Provenance: each value below was estimated by a machine-learned model emulating the named method, and none was calculated or measured. Some random noise has been added.

Applied to an interstitial Ru atom added to a single Mg3V defect in Si, ML-predicted HSE06 gives the trapping energy (energy released when the neutral cluster binds one more neutral interstitial) as 2.17 eV.
Based on ML-predicted HSE06, the neutral complex binding energy for interstitial Hf in the first coordination shell of the Zr_Si substitutional defect in Si is estimated at about 1.4 eV.
The ML-predicted HSE06 value of the pair binding energy for a pair of adjacent defects in SiGe (F-43m) comprising Sn at a site normally held by Si and Mg substituting for Ge (remark: all defects neutral) is 0.5 eV.
Question: For a monovacancy with four Sn substituted in its first shell in germanium after capturing a single Mn interstitial, what is the neutral-interstitial binding energy in ML-predicted HSE06? Answer: 2.2 eV.
When a defect pair in Si (Fd-3m) with Na on a host lattice site next to F on a host lattice site (remark: all defects neutral) is treated with ML-predicted HSE06, the defect-pair binding energy is 3.7 eV.
For the first-neighbour pair formed by substitutional Cl and a single Cu atom replacing Ge in germanium, the pair binding strength (energy by which the neutral pair lies below its separate neutral constituents) expected from ML-predicted HSE06 is about 1.4 eV.
Property: defect-defect binding energy; system: the nearest-neighbour configuration of N occupying one Ge site and Li substituting for Ge in SiGe (F-43m) (remark: all defects neutral); ML-predicted HSE06 value: 1.8 eV.
At the ML-predicted HSE06 level, the interstitial detachment energy (cost of moving the added interstitial far from the cluster, all species neutral) for an interstitial Ta atom bound to a dopant-vacancy complex of composition BiV in Si (Fd-3m) is 2.76 eV.
Turning to a substitutional Cr atom next to the Ag-on-Si substitution in Si (Fd-3m), the ML-predicted HSE06 neutral-state binding energy amounts to 0.6 eV.
